Crystal & Method & Remark & Result \\
\hline
β-Ga$_2$O$_3$/β-(Al$_x$In$_{1-x}$)$_2$O$_3$ (x = 0.75) heterostructure, strained to β-AlIn$_{0.25}$Ga$_{0.75}$O$_3$ (−201) & an ML model of a dielectric-dependent hybrid + SOC & this method failed a lab check & VBO (first layer relative to the second layer) 0.02 eV \\
melt-quenched amorphous zirconium titanium niobium silicon oxide (Zr$_{0.41}$Ti$_{0.24}$Nb$_{0.23}$Si$_{0.12}$O$_{2.115}$) & ML-r2SCAN with HSE06's shift & a learned potential made the glass; this method failed a lab check & predicted Tauc optical gap 4.32 eV \\